compound & space group & functional & static dielectric constant κ \\
\hline
BaAg2SiSe3S & P1 & ML-r2SCAN and r2SCAN+rVV10 & 12 \\